Surrogate-model predictions for materials that may not exist (not simulated directly):

Compound, Space group, System, Functional, Remark, Result
BaMgPt2O6, P-31m, "Cl on O's site, in the growth that favours it most", ML-r2SCAN with HSE06 band edges, further charges may be stable, formation energy ΔE_f with the Fermi level at the center of the bandgap 2.59 eV
CaIn2O4, Fd-3m, "La on Ca's site, in the growth that favours it most", ML-r2SCAN with HSE06 band edges, further charges may be stable, formation energy ΔE_f with the Fermi level at the center of the bandgap -0.89 eV
lithium aluminum selenide, I-42d, "Al vacancy (V_{Al}), growth conditions giving the lowest defect formation energy", ML-r2SCAN+rVV10 with HSE06 band edges, further charges may be stable, formation energy ΔE_f with the Fermi level at the center of the bandgap 2.13 eV
LiSr4CeCd4P7, R3m, interstitial H (H_{i}), "an ML model of the study of a defect (r2SCAN+rVV10, against HSE06's band edges)", further charges may be stable, "formation energy of the defect with the Fermi level at mid-gap, under growth conditions that favour it 0.87 eV"
Sc2Cd4Hg2Te3Se6, Immm, interstitial Zn (Zn_{i}), "an ML model of the study of a defect (r2SCAN, against HSE06's band edges)", further charges may be stable, "formation energy of the defect with the Fermi level at mid-gap, under growth conditions that favour it 1.16 eV"
Sr3Al3Ge2SbO14, P321, "substitutional In on the O site (In_{O}), growth conditions giving the lowest defect formation energy", ML-r2SCAN with HSE06 band edges, further charges may be stable, formation energy ΔE_f with the Fermi level at the center of the bandgap 4.23 eV
Ga2HfO5, Cmcm, "O vacancy (V_{O}), growth conditions giving the lowest defect formation energy", ML-r2SCAN with HSE06 band edges, further charges may be stable, formation energy ΔE_f with the Fermi level at the center of the bandgap -0.01 eV
Fe4GeO8, C2/m, "interstitial Ge, in the growth that favours it most", ML-r2SCAN with HSE06 band edges, further charges may be stable, formation energy ΔE_f with the Fermi level at the center of the bandgap 1.16 eV
Mg2CdAs2, Ibca, "As-on-Mg antisite (As_{Mg}), growth conditions giving the lowest defect formation energy", ML-r2SCAN+rVV10 with HSE06 band edges, further charges may be stable, formation energy ΔE_f with the Fermi level at the center of the bandgap 1.61 eV
rubidium monoxide, Fm-3m, substitutional Cl on the O site (Cl_{O}), "an ML model of the study of a defect (r2SCAN, against HSE06's band edges)", further charges may be stable, "formation energy of the defect with the Fermi level at mid-gap, under growth conditions that favour it 1.05 eV"
HgS, P3221, Cl on S's site, "an ML model of the study of a defect (r2SCAN+rVV10, against HSE06's band edges)", further charges may be stable, "formation energy of the defect with the Fermi level at mid-gap, under growth conditions that favour it 0.48 eV"
Bi2Te2Se, R-3m, "Sr on Bi's site, in the growth that favours it most", ML-r2SCAN+rVV10 with HSE06 band edges, further charges may be stable, formation energy ΔE_f with the Fermi level at the center of the bandgap 0.69 eV
Ca2Ge, Pnma, "interstitial H, in the growth that favours it most", ML-r2SCAN with HSE06 band edges, further charges may be stable, formation energy ΔE_f with the Fermi level at the center of the bandgap 0.63 eV
lithium metasilicate, Pbcn, "Li-on-O antisite (Li_{O}), growth conditions giving the lowest defect formation energy", ML-r2SCAN with HSE06 band edges, further charges may be stable, formation energy ΔE_f with the Fermi level at the center of the bandgap 1.37 eV
Ti3Sn7O20, Cmmm, "substitutional Nb on the Ti site (Nb_{Ti}), growth conditions giving the lowest defect formation energy", ML-r2SCAN with HSE06 band edges, further charges may be stable, formation energy ΔE_f with the Fermi level at the center of the bandgap -0.32 eV
Be4SeS3, P-43m, "S-on-Se antisite (S_{Se}), growth conditions giving the lowest defect formation energy", ML-r2SCAN with HSE06 band edges, further charges may be stable, formation energy ΔE_f with the Fermi level at the center of the bandgap -0.07 eV
YSi3N5, P2_12_12_1, "substitutional C on the N site (C_{N}), growth conditions giving the lowest defect formation energy", ML-r2SCAN with HSE06 band edges, further charges may be stable, formation energy ΔE_f with the Fermi level at the center of the bandgap 1.51 eV
zinc orthostannate, Imma, interstitial H (H_{i}), "an ML model of the study of a defect (r2SCAN, against HSE06's band edges)", further charges may be stable, "formation energy of the defect with the Fermi level at mid-gap, under growth conditions that favour it 0.00 eV"
Mg3HgS4, Pmn2_1, "substitutional Al on the Mg site (Al_{Mg}), growth conditions giving the lowest defect formation energy", ML-r2SCAN with HSE06 band edges, further charges may be stable, formation energy ΔE_f with the Fermi level at the center of the bandgap -0.25 eV
GeSiO4, P3_121, interstitial Br (Br_{i}), "an ML model of the study of a defect (r2SCAN, against HSE06's band edges)", further charges may be stable, "formation energy of the defect with the Fermi level at mid-gap, under growth conditions that favour it 4.08 eV"
NdMoO4Cl, P-1, "N on O's site, in the growth that favours it most", ML-r2SCAN with HSE06 band edges, further charges may be stable, formation energy ΔE_f with the Fermi level at the center of the bandgap 2.70 eV
Cu2HgGa2S5, Cm, "Hg-on-Ga antisite (Hg_{Ga}), growth conditions giving the lowest defect formation energy", ML-r2SCAN with HSE06 band edges, further charges may be stable, formation energy ΔE_f with the Fermi level at the center of the bandgap 0.13 eV
MgCuSF, P4/nmm, "F vacancy, in the growth that favours it most", ML-r2SCAN with HSE06 band edges, further charges may be stable, formation energy ΔE_f with the Fermi level at the center of the bandgap 2.09 eV
SrNdAlGeO6, C2/c, interstitial H, "an ML model of the study of a defect (r2SCAN, against HSE06's band edges)", further charges may be stable, "formation energy of the defect with the Fermi level at mid-gap, under growth conditions that favour it 1.52 eV"
barium oxide, P6_3/mmc, "substitutional Y on the Ba site (Y_{Ba}), growth conditions giving the lowest defect formation energy", ML-r2SCAN with HSE06 band edges, further charges may be stable, formation energy ΔE_f with the Fermi level at the center of the bandgap -0.81 eV
Sr6RaZr(BO3)6, R-3, "O vacancy (V_{O}), growth conditions giving the lowest defect formation energy", ML-r2SCAN with HSE06 band edges, further charges may be stable, formation energy ΔE_f with the Fermi level at the center of the bandgap 0.97 eV
bismuth tetratitanate, C2/c, "interstitial H (H_{i}), growth conditions giving the lowest defect formation energy", ML-r2SCAN with HSE06 band edges, further charges may be stable, formation energy ΔE_f with the Fermi level at the center of the bandgap 0.03 eV
Ag2BeGeS4, I-4, "Ge-on-Ag antisite (Ge_{Ag}), growth conditions giving the lowest defect formation energy", ML-r2SCAN with HSE06 band edges, further charges may be stable, formation energy ΔE_f with the Fermi level at the center of the bandgap 1.75 eV
Fe2TiSi, Fm-3m, "Sn on Si's site, in the growth that favours it most", ML-r2SCAN with HSE06 band edges, further charges may be stable, formation energy ΔE_f with the Fermi level at the center of the bandgap 1.29 eV
YAgTe2, P-42_1m, "substitutional C on the Y site (C_{Y}), growth conditions giving the lowest defect formation energy", ML-r2SCAN+rVV10 with HSE06 band edges, further charges may be stable, formation energy ΔE_f with the Fermi level at the center of the bandgap 3.15 eV
LaHf2O4(AsO4), I-42m, interstitial F (F_{i}), "an ML model of the study of a defect (r2SCAN, against HSE06's band edges)", further charges may be stable, "formation energy of the defect with the Fermi level at mid-gap, under growth conditions that favour it 1.29 eV"
gallium(III) telluride, Cc, "substitutional Fe on the Ga site (Fe_{Ga}), growth conditions giving the lowest defect formation energy", ML-r2SCAN+rVV10 with HSE06 band edges, further charges may be stable, formation energy ΔE_f with the Fermi level at the center of the bandgap 0.30 eV